Estimates from a network trained on simulations for materials that may not exist (not simulated directly).

ML-r2SCAN with HSE06's shift gives non-crystalline (Hf$_{0.79}$Ti$_{0.11}$Si$_{0.1}$)O$_{2}$ (remark: a learned potential made the glass; this method failed a lab check) a predicted Tauc optical gap of 4.40 eV.

ML-r2SCAN with HSE06's shift gives non-crystalline Si-Sr-O (cation ratio Si:Sr = 68:32) (remark: a learned potential made the glass; this method failed a lab check) a predicted Tauc optical gap of 6.27 eV.

ML-r2SCAN with HSE06's shift predicts that amorphous Hf76Al17Zr7 oxide (remark: a learned potential made the glass; this method failed a lab check) has a predicted Tauc optical gap of 5.47 eV.

ML-r2SCAN with HSE06's shift predicts that non-crystalline Si$_{33.1}$La$_{7.3}$O$_{25.1}$N$_{34.6}$ (remark: a learned potential made the glass; this method failed a lab check) has a predicted Tauc optical gap of 4.64 eV.

ML-r2SCAN with HSE06's shift predicts that amorphous Si48B45W7 oxide (remark: a learned potential made the glass; this method failed a lab check) has a predicted Tauc optical gap of 5.50 eV.

ML-r2SCAN with HSE06's shift predicts that non-crystalline Hf-Al-B-O (cation ratio Hf:Al:B = 62:28:10) (remark: a learned potential made the glass; this method failed a lab check) has a predicted Tauc optical gap of 5.66 eV.

ML-r2SCAN with HSE06's shift predicts that amorphous Al65P25La10 oxynitride with 50% N (remark: a learned potential made the glass; this method failed a lab check) has a predicted Tauc optical gap of 4.78 eV.

ML-r2SCAN with HSE06's shift gives non-crystalline Ti-B-Ta-O (cation ratio Ti:B:Ta = 44:33:23) (remark: a learned potential made the glass; this method failed a lab check) a predicted Tauc optical gap of 4.28 eV.

ML-r2SCAN with HSE06's shift predicts that amorphous Ta80Al15Ti5 oxide (remark: a learned potential made the glass; this method failed a lab check) has a predicted Tauc optical gap of 4.64 eV.

ML-r2SCAN with HSE06's shift gives non-crystalline Si-Y-W-O (cation ratio Si:Y:W = 46:33:21) (remark: a learned potential made the glass; this method failed a lab check) a predicted Tauc optical gap of 4.58 eV.

ML-r2SCAN with HSE06's shift gives non-crystalline B/Ca-doped SiO$_{2}$ (16 cation % B and 4 cation % Ca) (remark: a learned potential made the glass; this method failed a lab check) a predicted Tauc optical gap of 7.72 eV.

ML-r2SCAN with HSE06's shift gives amorphous Si79Co21 oxynitride with 46% N (remark: a learned potential made the glass; this method failed a lab check) a predicted Tauc optical gap of 3.97 eV.

ML-r2SCAN with HSE06's shift predicts that non-crystalline Na-doped Y$_{2}$O$_{3}$ (11 cation % Na) (remark: a learned potential made the glass; this method failed a lab check) has a predicted Tauc optical gap of 5.03 eV.

ML-r2SCAN with HSE06's shift gives non-crystalline Al$_{32.2}$Zr$_{10.2}$O$_{35.7}$N$_{21.9}$ (remark: a learned potential made the glass; this method failed a lab check) a predicted Tauc optical gap of 3.92 eV.

ML-r2SCAN with HSE06's shift gives amorphous Sb34Ag5Se61 (remark: a learned potential made the glass; this method failed a lab check) a predicted Tauc optical gap of 1.29 eV.

ML-r2SCAN with HSE06's shift predicts that amorphous Ge45S14Te18Se23 (remark: a learned potential made the glass; this method failed a lab check) has a predicted Tauc optical gap of 0.77 eV.

ML-r2SCAN with HSE06's shift predicts that non-crystalline Ta-Ga-W-O (cation ratio Ta:Ga:W = 55:34:11) (remark: a learned potential made the glass; this method failed a lab check) has a predicted Tauc optical gap of 4.46 eV.

ML-r2SCAN with HSE06's shift predicts that non-crystalline Hf$_{28.7}$Mg$_{14.1}$O$_{28.6}$N$_{28.6}$ (remark: a learned potential made the glass; this method failed a lab check) has a predicted Tauc optical gap of 3.36 eV.

ML-r2SCAN with HSE06's shift gives non-crystalline Si-B-Zn-O (cation ratio Si:B:Zn = 50:27:23) (remark: a learned potential made the glass; this method failed a lab check) a predicted Tauc optical gap of 5.22 eV.

ML-r2SCAN with HSE06's shift predicts that non-crystalline Ga-Ti-O (cation ratio Ga:Ti = 71:29) (remark: a learned potential made the glass; this method failed a lab check) has a predicted Tauc optical gap of 4.25 eV.

ML-r2SCAN with HSE06's shift gives non-crystalline Al-La-Hf-O (cation ratio Al:La:Hf = 56:25:19) (remark: a learned potential made the glass; this method failed a lab check) a predicted Tauc optical gap of 5.91 eV.

ML-r2SCAN with HSE06's shift predicts that amorphous magnesium-silver (59 at.% Mg and 41 at.% Ag) (remark: a learned potential made the glass; this method failed a lab check) has a predicted Tauc optical gap of 2.09 eV.

ML-r2SCAN with HSE06's shift gives non-crystalline Te-doped Al$_{2}$O$_{3}$ (14 cation % Te) (remark: a learned potential made the glass; this method failed a lab check) a predicted Tauc optical gap of 4.50 eV.

ML-r2SCAN with HSE06's shift gives non-crystalline germanium-antimony-selenium (7 at.% Ge, 33 at.% Sb and 60 at.% Se) (remark: a learned potential made the glass; this method failed a lab check) a predicted Tauc optical gap of 1.44 eV.

ML-r2SCAN with HSE06's shift gives non-crystalline silicon-arsenic-selenium (53 at.% Si, 3 at.% As and 44 at.% Se) (remark: a learned potential made the glass; this method failed a lab check) a predicted Tauc optical gap of 1.86 eV.

ML-r2SCAN with HSE06's shift predicts that amorphous Nb65Al35 oxide (remark: a learned potential made the glass; this method failed a lab check) has a predicted Tauc optical gap of 4.31 eV.

ML-r2SCAN with HSE06's shift predicts that amorphous Si27Ge13Se60 (remark: a learned potential made the glass; this method failed a lab check) has a predicted Tauc optical gap of 1.95 eV.

ML-r2SCAN with HSE06's shift predicts that non-crystalline (Hf$_{0.43}$Ti$_{0.27}$Zr$_{0.19}$Si$_{0.11}$)O$_{2}$ (remark: a learned potential made the glass; this method failed a lab check) has a predicted Tauc optical gap of 4.38 eV.

ML-r2SCAN with HSE06's shift gives non-crystalline Si$_{15.7}$Hf$_{14.1}$K$_{10.5}$O$_{49.6}$N$_{10.2}$ (remark: a learned potential made the glass; this method failed a lab check) a predicted Tauc optical gap of 4.61 eV.

ML-r2SCAN with HSE06's shift gives non-crystalline Si$_{30.2}$Ge$_{5.7}$O$_{48.7}$N$_{15.4}$ (remark: a learned potential made the glass; this method failed a lab check) a predicted Tauc optical gap of 4.88 eV.

ML-r2SCAN with HSE06's shift gives amorphous Al93In7 oxide (remark: a learned potential made the glass; this method failed a lab check) a predicted Tauc optical gap of 4.66 eV.

ML-r2SCAN with HSE06's shift predicts that non-crystalline tungsten-arsenic-selenium (15 at.% W, 39 at.% As and 46 at.% Se) (remark: a learned potential made the glass; this method failed a lab check) has a predicted Tauc optical gap of 1.43 eV.